According to ML-r²SCAN with HSE06 band edges, the InGaAs2(110)/OsB2 interface (remark: this method failed a lab check) has a Schottky barrier to the conduction band of -0.3 eV.
According to ML-r²SCAN with HSE06 band edges, the InGaAs2(001)/Nb3Ir interface (remark: this method failed a lab check) has a Schottky barrier to the conduction band of -0.1 eV.
At the ML-r²SCAN with HSE06 band edges level, YGe on AlGaSb2(110) (remark: this method failed a lab check) shows a Schottky barrier to the conduction band of 0.3 eV.
At the ML-r²SCAN with HSE06 band edges level, the H-terminated diamond(111)/MoB interface (remark: this method failed a lab check) shows a Schottky barrier to the conduction band of 4.8 eV.
According to ML-r²SCAN with HSE06 band edges, the Si(110)/HfW2 interface (remark: this method failed a lab check) has a Schottky barrier to the conduction band of 0.4 eV.
At the ML-r²SCAN with HSE06 band edges level, the Si(111)/Y5Ge3 interface, with segregated Al (remark: this method failed a lab check) shows a Schottky barrier to the conduction band of 0.3 eV.
According to ML-r²SCAN with HSE06 band edges, the 6H-SiC(000-1)/Ti2Cu3 interface (remark: this method failed a lab check) has a Schottky barrier to the conduction band of 0.9 eV.
At the ML-r²SCAN with HSE06 band edges level, the BP(001)/Ni2In interface (remark: this method failed a lab check) shows a Schottky barrier to the conduction band of 1.3 eV.
According to ML-r²SCAN with HSE06 band edges, the GaN(0001)/AuSb2 interface (remark: this method failed a lab check) has a Schottky barrier to the conduction band of 0.7 eV.
At the ML-r²SCAN with HSE06 band edges level, the Ge(100)/Pt2Si interface (remark: this method failed a lab check) shows a Schottky barrier to the conduction band of 0.7 eV.
According to ML-r²SCAN with HSE06 band edges, TiPt8 on GaAs(110) (remark: this method failed a lab check) has a Schottky barrier to the conduction band of 0.6 eV.
According to ML-r²SCAN with HSE06 band edges, the diamond(111)/RhIn interface (remark: this method failed a lab check) has a Schottky barrier to the conduction band of 4.2 eV.
At the ML-r²SCAN with HSE06 band edges level, Pd2B on β-Ga2O3(010) (remark: this method failed a lab check) shows a Schottky barrier to the conduction band of 0.6 eV.
At the ML-r²SCAN with HSE06 band edges level, the ZnO(000-1)/RhPb2 interface (remark: this method failed a lab check) shows a Schottky barrier to the conduction band of 0.8 eV.
According to ML-r²SCAN with HSE06 band edges, the 4H-SiC(000-1)/ZrH interface (remark: this method failed a lab check) has a Schottky barrier to the conduction band of 1.5 eV.
At the ML-r²SCAN with HSE06 band edges level, W on diamond(001) (remark: this method failed a lab check) shows a Schottky barrier to the conduction band of 4.2 eV.